At the ML-r²SCAN+rVV10 level, amorphous Si65Sn35 oxide (remark: a learned potential made the glass) shows a formation energy of -2.48 eV/atom. At the ML-r²SCAN level, a-HfW (atomic ratio Hf:W = 54:46) (remark: a learned potential made the glass) shows a formation energy of 0.23 eV/atom. According to ML-r²SCAN+rVV10, non-crystalline Hf24.7Te8.7O66.7 (remark: a learned potential made the glass) has a formation energy of -3.03 eV/atom. According to ML-r²SCAN+rVV10, non-crystalline Si-Mg-Ti-O (cation ratio Si:Mg:Ti = 59:37:4) (remark: a learned potential made the glass) has a formation energy of -2.98 eV/atom. According to ML-r²SCAN+rVV10, non-crystalline Al–Y–Sc–O–N (30.8 at.% Al, 7.3 at.% Y, 4.7 at.% Sc, 43.5 at.% O and 13.7 at.% N) (remark: a learned potential made the glass) has a formation energy of -2.89 eV/atom. At the ML-r²SCAN+rVV10 level, amorphous Zn35Si34Co22P9 oxide (remark: a learned potential made the glass) shows a formation energy of -2.33 eV/atom. According to ML-r²SCAN+rVV10, amorphous N61Al39 at 2.982 g/cm³ (remark: a learned potential made the glass) has a formation energy of -1.09 eV/atom. At the ML-r²SCAN+rVV10 level, non-crystalline Zn21.2Al12.3Sn8.9O57.5 (remark: a learned potential made the glass) shows a formation energy of -2.11 eV/atom. According to ML-r²SCAN+rVV10, amorphous Si47B53 at 2.195 g/cm³ (remark: a learned potential made the glass) has a formation energy of 0.34 eV/atom. At the ML-r²SCAN+rVV10 level, non-crystalline Al15.7Hf12.5P6.6O65.2 (remark: a learned potential made the glass) shows a formation energy of -3.25 eV/atom. According to ML-r²SCAN+rVV10, amorphous Hf90Sc10 oxide (remark: a learned potential made the glass) has a formation energy of -3.74 eV/atom. At the ML-r²SCAN+rVV10 level, non-crystalline Al–Hf–Si–O–N (18.8 at.% Al, 11.6 at.% Hf, 7.1 at.% Si, 56.2 at.% O and 6.2 at.% N) (remark: a learned potential made the glass) shows a formation energy of -3.10 eV/atom. At the ML-r²SCAN+rVV10 level, amorphous Al46Hf37N12Si5 oxide (remark: a learned potential made the glass) shows a formation energy of -3.29 eV/atom. At the ML-r²SCAN+rVV10 level, amorphous Hf75Zr25 oxynitride with 20% N (remark: a learned potential made the glass) shows a formation energy of -3.28 eV/atom. At the ML-r²SCAN+rVV10 level, non-crystalline GeSiSbTe (atomic ratio Ge:Si:Sb:Te = 16:6:18:60) (remark: a learned potential made the glass) shows a formation energy of 0.04 eV/atom. According to ML-r²SCAN+rVV10, non-crystalline GaGeTeS (atomic ratio Ga:Ge:Te:S = 15:21:18:46) (remark: a learned potential made the glass) has a formation energy of -0.34 eV/atom. According to ML-r²SCAN, a-WTiTa (atomic ratio W:Ti:Ta = 39:33:28) (remark: a learned potential made the glass) has a formation energy of 0.22 eV/atom. According to ML-r²SCAN, a-YZrHf (atomic ratio Y:Zr:Hf = 66:27:7) (remark: a learned potential made the glass) has a formation energy of 0.18 eV/atom. According to ML-r²SCAN+rVV10, amorphous Si73B15Sr12 oxide (remark: a learned potential made the glass) has a formation energy of -2.96 eV/atom. According to ML-r²SCAN+rVV10, non-crystalline Zr31.5Ba2.7O65.8 (remark: a learned potential made the glass) has a formation energy of -3.64 eV/atom. According to ML-r²SCAN+rVV10, non-crystalline Al–Si–O–N (23 at.% Al, 16 at.% Si, 50 at.% O and 11 at.% N) (remark: a learned potential made the glass) has a formation energy of -2.71 eV/atom. According to ML-r²SCAN+rVV10, non-crystalline In21.4Ga12.1Sn5.4O61.1 (remark: a learned potential made the glass) has a formation energy of -1.84 eV/atom. According to ML-r²SCAN+rVV10, amorphous Sr50Ga40Zn10 oxide (remark: a learned potential made the glass) has a formation energy of -2.54 eV/atom. At the ML-r²SCAN+rVV10 level, non-crystalline SnTe (atomic ratio Sn:Te = 57:43) (remark: a learned potential made the glass) shows a formation energy of -0.04 eV/atom.